Machine-learning estimates, not calculations

{"compound": "MgGeP2(100) (I-42d) grown on Ta3N5(110) (Cmcm)", "method": "ML-predicted r2SCAN+rVV10", "work of separation [J/m²]": 1.12}
{"compound": "Mo(100) (Im-3m) grown on AlP(110) (F-43m)", "method": "ML-predicted r2SCAN+rVV10", "remark": "this method failed a lab check: work of separation", "work of separation [J/m²]": 3.39}